# Surrogate-model predictions for known or invented materials

Compound, Space group, Method, Result
ZnCu₂Ni₉, P4/mmm, ML-r²SCAN, plasma frequency ωp 5.52 eV
BaPtZn6, P4/mmm, ML-r²SCAN, plasma frequency ωp 5.09 eV
Zn4Co4IrPt8, P-1, ML-r²SCAN, plasma frequency ωp 3.98 eV
ZnMn₄Ta, F-43m, ML-r²SCAN, plasma frequency ωp 2.41 eV
FeSr₂O₃S, P4/nmm, ML-r²SCAN, plasma frequency ωp 2.08 eV
cubic dititanium carbide, -, "ML-r2SCAN, from the Fermi surface", mean intraband plasma frequency 2.60 eV
Bi₂InPt₂, P2₁/m, ML-r²SCAN, plasma frequency ωp 4.25 eV
Pd2NbMn5B2, P4/mbm, ML-r²SCAN, plasma frequency ωp 2.89 eV
Ge₃SiTe₅, I4/mcm, "an ML model of the bands' velocities (r2SCAN, with PBEsol's spin-orbit correction)", intraband plasma energy at the r2SCAN level 1.76 eV
CuRh₅Sc₂B₂, P4/mbm, ML-r²SCAN, plasma frequency ωp 3.46 eV
Ag₂CsTe₂, I4/mmm, ML-r²SCAN, plasma frequency ωp 2.82 eV
Ge₅Bi₆, R-3m, "ML-r2SCAN, from the Fermi surface", mean intraband plasma frequency 4.27 eV